Neural-network predictions for possibly hypothetical materials

We ran ML-RPBE on the (101) surface of MgIr5PtZnGa4 (space group Imm2) and found that its energy of oxygen adsorption with the revised Perdew–Burke–Ernzerhof (RPBE) functional is 0.4 eV.
When a Pd3Y(001) slab (space group Pm-3m) is calculated with ML-RPBE, the energy of carbon adsorption with the revised Perdew–Burke–Ernzerhof (RPBE) functional is 2.5 eV.